# ML estimates for materials that may not exist (not simulated directly)

1. monoclinic Ag2Au2Ga3 [C2/m, #12]: ML-r2SCAN unscreened plasma frequency 6.41 eV
2. monoclinic CaAl5 [P2/m, #10]: ML-r2SCAN unscreened plasma frequency 6.34 eV
3. tetragonal Sc4CuAg3 [P4/mmm, #123]: ML-r2SCAN unscreened plasma frequency 4.96 eV
4. orthorhombic YbYSe3 [Cmcm, #63]: ML-r2SCAN+rVV10 unscreened plasma frequency 0.56 eV
5. monoclinic V2Mg2Rh [Pc, #7]: ML-r2SCAN unscreened plasma frequency 2.41 eV
6. CeNi3Pt5 [P21/m]: ML-r2SCAN unscreened plasma frequency 2.96 eV
7. tetragonal La2BiZn3In4 [P-4m2, #115]: ML-r2SCAN unscreened plasma frequency 3.65 eV
8. Ba4Zn6Ga2Ir7Pt [P4/mmm]: ML-r2SCAN unscreened plasma frequency 2.92 eV